Estimates from a network trained on simulations for real and hypothetical materials.

YLaIn4 (P6/mmm, #191); ML-DFT (r2SCAN); spectral width of the indefinite-permittivity range: 0.000 eV
In2BiSe (Cmcm, #63); ML-r2SCAN+rVV10; spectral width of the indefinite-permittivity range: 0.070 eV
MgZr2Pt6 (C2/m, #12); ML-DFT (r2SCAN); spectral width of the indefinite-permittivity range: 0.000 eV
Ti8Co3Ge3PRu9 (P-42m); ML-DFT (r2SCAN); spectral width of the indefinite-permittivity range: 0.000 eV
MgZr2NbGe8 (Pmmm, #47); ML-DFT (r2SCAN); spectral width of the indefinite-permittivity range: 0.000 eV
RhSnSb (Pmn2_1, #31); ML-DFT (r2SCAN); spectral width of the indefinite-permittivity range: 0.001 eV
LiHf6S12 (C2/m, #12); ML-DFT (r2SCAN); spectral width of the indefinite-permittivity range: 0.508 eV
Y6CoTe5 (C2/m, #12); ML-r2SCAN+rVV10; spectral width of the indefinite-permittivity range: 0.000 eV
ErSc2Fe2Pd5 (P3m1, #156); ML-DFT (r2SCAN); spectral width of the indefinite-permittivity range: 0.000 eV
Ca9Mg3Ti2Zn2Pd6 (Cmcm); ML-DFT (r2SCAN); spectral width of the indefinite-permittivity range: 0.000 eV
Y5Ge3 (P6_3/mcm, #193); ML-DFT (r2SCAN); spectral width of the indefinite-permittivity range: 0.000 eV
SrCoPt (Imma, #74); ML-DFT (r2SCAN); spectral width of the indefinite-permittivity range: 0.000 eV
KRhNp2S4 (Cmcm); ML-DFT (r2SCAN); spectral width of the indefinite-permittivity range: 0.047 eV
Hf3Sc4AlIn3Ru (P2/m); ML-DFT (r2SCAN); spectral width of the indefinite-permittivity range: 0.000 eV
MgRhCuGa (I-4m2); ML-DFT (r2SCAN); spectral width of the indefinite-permittivity range: 0.000 eV
SrMgAg2Au4 (R-3m); ML-DFT (r2SCAN); spectral width of the indefinite-permittivity range: 0.000 eV